Machine-learning estimates, not calculations

Task: estimate the ML-estimated r2SCAN+rVV10 result for Ia-3 Lu2O3(110) on P-3m1 SrMg2As2(10-11).
Answer: work of separation 1.36 J/m²

Task: estimate the ML-estimated r2SCAN+rVV10 result for cubic SmRh (100) on a hexagonal technetium (10-11) substrate.
Answer: work of separation 4.49 J/m²

Task: estimate the ML-estimated r2SCAN+rVV10 result for tetragonal tungsten disilicide (101) on a tungsten (110) [Pm-3n] substrate.
Answer: work of separation 4.71 J/m²

Task: estimate the ML-estimated r2SCAN+rVV10 result for P21/c MoO2(010) on I4/mcm Pt3Ge(101).
Answer: work of separation 1.62 J/m²

Task: estimate the ML-estimated r2SCAN+rVV10 result for tetragonal TaNi<sub>2</sub> (001) on a monoclinic tantalum oxynitride (100) substrate (remark: this method failed a lab check: work of separation).
Answer: work of separation 1.78 J/m²

Q: What does ML-estimated r2SCAN+rVV10 give for orthorhombic indium oxyfluoride (101) on an orthorhombic lanthanum yttrium oxide (001) substrate?
A: The work of separation is 2.03 J/m².

Q: What does ML-estimated r2SCAN+rVV10 give for orthorhombic chrome carbide (100) on a cubic palladium (110) substrate?
A: The work of separation is 4.68 J/m².

Q: What does ML-estimated r2SCAN+rVV10 give for R-3m B13C2(01-15) on P4/nmm PrOI(001) (remark: this method failed a lab check: work of separation)?
A: The work of separation is 0.37 J/m².

Task: estimate the ML-estimated r2SCAN+rVV10 result for tetragonal copper gallium diselenide (110) on an orthorhombic RuGa<sub>2</sub> (010) substrate.
Answer: work of separation 1.34 J/m²

Q: What does ML-estimated r2SCAN+rVV10 give for orthorhombic chromium monoboride (111) on an orthorhombic Cu<sub>3</sub>Al (001) substrate?
A: The work of separation is 3.23 J/m².

Task: estimate the ML-estimated r2SCAN+rVV10 result for hexagonal cadmium (0001) on a cubic YZn (110) substrate.
Answer: work of separation 1.77 J/m²

Task: estimate the ML-estimated r2SCAN+rVV10 result for C2/m TaAs2(20-1) on Pmn21 Ag3PS4(100) (remark: this method failed a lab check: work of separation).
Answer: work of separation 0.91 J/m²

Q: What does ML-estimated r2SCAN+rVV10 give for cubic nickel (100) on a hexagonal Pt<sub>2</sub>Ge (11-21) substrate?
A: The work of separation is 3.71 J/m².

Task: estimate the ML-estimated r2SCAN+rVV10 result for hexagonal titanium monoselenide (10-10) on a cubic silver (110) substrate.
Answer: work of separation 0.96 J/m²

Task: estimate the ML-estimated r2SCAN+rVV10 result for tetragonal InGaP<sub>2</sub> (112) [zincblende (110)] on a monoclinic dicopper tin trisulfide (010) substrate.
Answer: work of separation 1.63 J/m²

Q: What does ML-estimated r2SCAN+rVV10 give for Im-3m Ir3Ge7(110) on P63/mmc Re(10-10)?
A: The work of separation is 3.69 J/m².

Task: estimate the ML-estimated r2SCAN+rVV10 result for tetragonal zirconium silicon selenide (001) on a rhombohedral HgIn (01-12) substrate.
Answer: work of separation 0.53 J/m²

Task: estimate the ML-estimated r2SCAN+rVV10 result for cubic hafnium dodecaboride (111) on a tetragonal ditantalum silicide (112) substrate.
Answer: work of separation 5.58 J/m²

Task: estimate the ML-estimated r2SCAN+rVV10 result for Fm-3m TbAs(100) on P-4m2 HgCdTe2(001) [zincblende (100)] (remark: this method failed a lab check: work of separation).
Answer: work of separation 0.54 J/m²

Q: What does ML-estimated r2SCAN+rVV10 give for Ce(001) on ZrO2(−111) (baddeleyite structure) (remark: this method failed a lab check: a work of adhesion's change between two substrates)?
A: The work of separation is 1.72 J/m².

Task: estimate the ML-estimated r2SCAN+rVV10 result for hexagonal palladium silicide (10-10) on a cubic niobium-germanium (111) substrate.
Answer: work of separation 4.05 J/m²

Q: What does ML-estimated r2SCAN+rVV10 give for rhombohedral Pd<sub>20</sub>Te<sub>7</sub> (11-20) on an orthorhombic hafnium monosilicide (001) substrate?
A: The work of separation is 3.23 J/m².

Q: What does ML-estimated r2SCAN+rVV10 give for cubic nickel (111) on an orthorhombic zinc orthostannate (001) [spinel (100)] substrate (remark: this method failed a lab check: work of separation)?
A: The work of separation is 1.81 J/m².

Task: estimate the ML-estimated r2SCAN+rVV10 result for cubic SmRh (100) on a titanium disilicide (010) [Cmcm] substrate.
Answer: work of separation 5.24 J/m²